{"formula": "amorphous As72Al28 oxide", "xc": "ML-r2SCAN meta-GGA", "remark": "a learned potential made the glass", "formation energy [eV/atom]": -2.21}